Machine-learning estimates, not calculations

- zinc telluride (ZnTe), migration of the Ti_{Zn}–V_{Zn} pair, neutral charge state: surrogate HSE migration barrier 1.46 eV
- indium phosphide (InP), Mo_{In}–As_{In} complex: ML-estimated HSE complex binding energy for As_{In}^{0} + Mo_{In}^{0} ⇌ (As_{In}-Mo_{In})^{0} (positive means attraction) 0.33 eV
- gallium nitride (GaN), O_{N}–Hf_{Ga} complex: ML-HSE (remark: shallow levels aren't counted) (2+/0) thermodynamic transition level above the valence band edge 3.06 eV
- HfO2 (space group Pca21), N on O's site next to Ni on Hf's site: ML-predicted HSE (remark: shallow levels aren't counted) (3-/4-) thermodynamic transition level above the valence band edge 5.29 eV
- 4H-SiC (space group P63mc), Cl_{Si}–B_{Si} complex: ML-estimated HSE complex binding energy for B_{Si}^{-} + Cl_{Si}^{-} ⇌ (B_{Si}-Cl_{Si})^{2-} (positive means attraction) 0.08 eV
- indium gallium zinc oxide (InGaZnO4) (space group P2/m), O_{i}–S_{O} complex, an ordered alloy: ML-HSE complex binding energy for S_{O}^{0} + O_{i}^{2-} ⇌ (S_{O}-O_{i})^{2-} (positive means attraction) 0.39 eV
- bromellite (BeO), Hf_{Be}–Ga_{Be} complex: surrogate HSE complex binding energy for E_F at midgap (positive means attraction) -1.38 eV
- zinc-blende CdTe (space group F-43m), La on Cd's site next to N on Te's site: estimated HSE complex binding energy for La_{Cd}^{+} + N_{Te}^{-} ⇌ (La_{Cd}-N_{Te})^{0} (positive means attraction) 0.73 eV
- hexagonal La2O3, Si_{La}–P_{La} complex: ML-HSE complex binding energy for E_F at the CBM (positive means attraction) 0.68 eV
- alpha-SnO (space group P4/nmm), N_{O}–Mo_{Sn} complex: ML-estimated HSE complex binding energy for neutral pair from neutral constituents (positive means attraction) 1.12 eV
- ordered Hf0.5Zr0.5O2 (space group Pc), Si_{Zr}–C_{Hf} complex, an ordered alloy: ML-HSE complex binding energy for neutral pair from neutral constituents (positive means attraction) 1.08 eV
- zinc blende ZnS, Al_{i} diffusion, 3+ charge state: ML-estimated HSE migration barrier 1.61 eV
- 2H-MoS2 (space group P63/mmc), Re on Mo's site next to interstitial Cr: ML-HSE complex binding energy for neutral pair from neutral constituents (positive means attraction) 0.45 eV
- alpha-Al2O3, Fe_{i}–F_{O} complex: ML-estimated HSE complex binding energy for F_{O}^{-} + Fe_{i}^{0} + 2 e⁻ ⇌ (F_{O}-Fe_{i})^{3-} (positive means attraction) 1.43 eV
- monoclinic Ga2O3, O_{i}–Sb_{Ga} complex: surrogate HSE complex binding energy for Fermi level at the host's own trapped hole's level (positive means attraction) -1.27 eV
- monoclinic ZrO2 (space group P21/c), Ba on Zr's site next to La on Zr's site: ML-HSE complex binding energy for Ba_{Zr}^{0} + La_{Zr}^{0} ⇌ (Ba_{Zr}-La_{Zr})^{0} (positive means attraction) 0.63 eV